CoNi3Al4 in P4/mmm was studied in ML-r²SCAN, where its shear modulus equals 96 GPa.
Within ML-r2SCAN+rVV10, double-layer PbO (remark: this method failed a lab check) is found to have a separation energy per unit area of 0.35 J/m2.
a (2-1-11)-oriented trigonal BaNa2MnV2O8 surface in P-3 was studied in ML-r2SCAN+U, where its surface energy σ equals 0.7 J/m2.
ML antimonene/Cu3Au (111) was studied in ML-r2SCAN+rVV10 with HSE06 band edges (remark: this method failed a lab check), where its n-type Schottky barrier equals 0.7 eV.
Within ML-RPBE, a (110)-oriented tetragonal Ni3Ge surface in P42/n is found to have a DFT-RPBE adsorption energy E_ads of H of -0.4 eV.
Within ML-r2SCAN+rVV10, AgMg (110) bonded to SrMoO4 (001) (remark: this method failed a lab check) is found to have an interface separation energy of 0.7 J/m2.
a (10-1)-oriented monoclinic MgBeSnSiN4 surface in Pc (from the bulk band edges) was studied in ML-HSE06, where its IP equals 6.0 eV.
trigonal La3Al8C8 in P-3m1 was studied in ML-r²SCAN, where its bare plasma frequency ωpl equals 2.9 eV.